orthorhombic Sr2CaTe3 [Immm, orthorhombic] was studied in ML-r2SCAN+rVV10, where its estimated band gap equals 2.04 eV. Within ML-r2SCAN, amorphous Si73La14Al13 oxynitride with 22% N (remark: a learned potential made the glass) is found to have a formation energy of -2.59 eV/atom. Within ML-r2SCAN+rVV10, the Mo(111)/monolayer MoS2 contact is found to have a unrelaxed work of separation of 2.12 J/m². Within ML-r2SCAN, tetragonal Sc4Ag3Pd [P4/mmm, tetragonal] is found to have a plasma frequency of 5.13 eV.